Estimates for ideal, clean interfaces

Within ML-r²SCAN+rVV10, NbB(111) covered by Ga(010) (remark: this method has passed no lab check, and failed one on pairs that react) is found to have a W_sep of 2.92 J/m2.
Within ML-r²SCAN+rVV10, L10 NbIr(100)/hexagonal GaN(112̄0) (remark: this method failed a lab check: work of separation) is found to have a W_sep of 2.96 J/m2.
P4/mmm MnIr(112) on P2/c InTaO4(110) was studied in ML-r²SCAN+rVV10 (remark: this method failed a lab check: work of separation), where its W_sep equals 2.05 J/m2.
Within ML-r²SCAN+rVV10, I-4 Ni3P(100) on Im-3m Li(110) is found to have a W_sep of 2.42 J/m2.
hexagonal BaAg₅(0001)/trigonal TiTe₂(0001) was studied in ML-r²SCAN+rVV10, where its W_sep equals 1.04 J/m2.
Pmmn Cu3Al(021) on P63/mmc Mg(10-10) was studied in ML-r²SCAN+rVV10, where its W_sep equals 2.02 J/m2.
trigonal Sc₂C(101̄0)/body-centered tetragonal In(110) was studied in ML-r²SCAN+rVV10, where its W_sep equals 2.45 J/m2.
NiSi₂(111) covered by Pb(001) was studied in ML-r²SCAN+rVV10 (remark: this method has passed no lab check, and failed one on pairs that react), where its W_sep equals 1.27 J/m2.
tetragonal FePt(001)/cubic HoTl(111) was studied in ML-r²SCAN+rVV10, where its W_sep equals 3.57 J/m2.
tetragonal Fe₂B(101)/rhombohedral Pt₃Te₄(0001) was studied in ML-r²SCAN+rVV10, where its W_sep equals 1.35 J/m2.
Pnma ZrGe(110) on Cmcm ZrSi(010) was studied in ML-r²SCAN+rVV10, where its W_sep equals 2.28 J/m2.
hexagonal Pt₂Si₃(0001)/monoclinic MnPS₃(001) was studied in ML-r²SCAN+rVV10 (remark: this method failed a lab check: work of separation), where its W_sep equals 0.67 J/m2.
cubic ScAl₃(100)/monoclinic As₂S₃(010) was studied in ML-r²SCAN+rVV10 (remark: this method failed a lab check: work of separation), where its W_sep equals 1.59 J/m2.
hexagonal MoC(101̄0)/hexagonal Co(101̄0) was studied in ML-r²SCAN+rVV10, where its W_sep equals 4.87 J/m2.
Within ML-r²SCAN+rVV10, tetragonal PdHg(101)/monoclinic In₂Ge₂O₇(110) (remark: this method failed a lab check: work of separation) is found to have a W_sep of 0.78 J/m2.
Within ML-r²SCAN+rVV10, TiSi₂(010) [Cmcm]/orthorhombic Sr₂SnS₄(100) (remark: this method failed a lab check: work of separation) is found to have a W_sep of 1.49 J/m2.